Approximate values: calculated results with some random noise added.

As for the Ag0.5K0.5NbO3/KNbO3 heterojunction on NdScO3(001) (remark: this method failed a lab check: barrier for electrons), the conduction band offset Ec(second layer) − Ec(first layer) with approximate dielectric-dependent hybrid + SOC comes out at about 0.0 eV.
In the case of the Hg0.0625Cd0.125Mg0.8125S0.3125Te0.6875/Hg0.3125Zn0.4375Mg0.25Te heterojunction on Zn0.3125Mg0.6875Te(001), the conduction band offset Ec(second layer) − Ec(first layer) from approximate HSE06 + SOC is -0.33 eV.
When the La0.5Bi0.5Al0.75In0.25O3/Ag0.5K0.5SbO3 heterojunction on K0.5Ag0.5SbO3(001) (remark: this method failed a lab check: barrier for electrons) is treated with approximate dielectric-dependent hybrid + SOC, the conduction band offset Ec(second layer) − Ec(first layer) is -3.03 eV.
Applied to the β-Ga1.25Al0.75O3/β-In0.25Al0.75GaO3 heterojunction on β-Ga2O3(001), approximate dielectric-dependent hybrid + SOC gives the conduction band offset Ec(second layer) − Ec(first layer) as about -0.2 eV.
The predicted conduction band offset Ec(second layer) − Ec(first layer) for the Mg0.8125Zn0.1875Te/MgTe heterojunction on CdTe(001), using approximate HSE06 + SOC, is about 0.0 eV.
With exchange and correlation described by approximate HSE06 + SOC, the conduction band offset Ec(second layer) − Ec(first layer) for the In0.1875Al0.8125As0.3125P0.6875/GaAs heterojunction on GaAs(001) is about 0.01 eV.
Checked the approximate HSE06 + SOC conduction band offset Ec(second layer) − Ec(first layer) for the AlSb0.5As0.5/GaSb heterojunction on GaSb(001) and got about -0.08 eV.
Q: What is the approximate HSE06 + SOC conduction band offset Ec(second layer) − Ec(first layer) for the Hg0.1875Cd0.75Mg0.0625Te/Zn0.3125Hg0.6875Te heterojunction on CdTe(001)? A: about -0.59 eV.
Approximate HSE06 + SOC puts the conduction band offset Ec(second layer) − Ec(first layer) for Al0.3125Ga0.6875As0.5Sb0.5/Al0.1875Ga0.8125Sb on InP0.6875Sb0.3125(001) at 0.50 eV.
Approximate HSE06 + SOC predicts the conduction band offset Ec(second layer) − Ec(first layer) for the AlAs/Al0.875In0.125P heterojunction on GaAs(110) to be about -0.1 eV.
Within approximate HSE06 + SOC, the conduction band offset Ec(second layer) − Ec(first layer) for the AlSb0.1875As0.8125/Zn0.5Cd0.5S0.9375Se0.0625 heterojunction on Ge(110) (remark: this method failed a lab check: barrier for electrons) comes to about -0.48 eV.
Our approximate dielectric-dependent hybrid + SOC estimate of the conduction band offset Ec(second layer) − Ec(first layer) for the LaScO3/LaLu0.25Sc0.75O3 heterojunction on LaScO3(001) (remark: this method failed a lab check: barrier for electrons) is -0.03 eV.
Approximate dielectric-dependent hybrid + SOC predicts the conduction band offset Ec(second layer) − Ec(first layer) for the β-Al0.5In0.25Ga1.25O3/β-Al1.25In0.25Ga0.5O3 heterojunction on β-Al0.5In0.25Ga1.25O3(010) to be about 0.78 eV.
The approximate HSE06 + SOC conduction band offset Ec(second layer) − Ec(first layer) for the Ga0.9375In0.0625As/Ga0.875Al0.125As heterojunction on GaAs(001) is 0.23 eV.
According to approximate HSE06 + SOC, the conduction band offset Ec(second layer) − Ec(first layer) for the GaAs/Ga0.375Al0.625As heterojunction on AlAs0.8125Sb0.1875(001) equals about 0.3 eV.
The entry for the MgSe0.1875S0.8125/Zn0.8125Hg0.1875S heterojunction on ZnSe(001) records the approximate HSE06 + SOC conduction band offset Ec(second layer) − Ec(first layer) as -0.75 eV.
The conduction band offset Ec(second layer) − Ec(first layer) that approximate HSE06 + SOC assigns to the CdS0.625Se0.25Te0.125/Hg0.375Cd0.625S0.4375Se0.5Te0.0625 heterojunction on InP(001) is -0.36 eV.
The approximate HSE06 + SOC prediction for the conduction band offset Ec(second layer) − Ec(first layer) of InP/In0.875Ga0.125As0.6875P0.3125 on InP(001) is -0.3 eV.
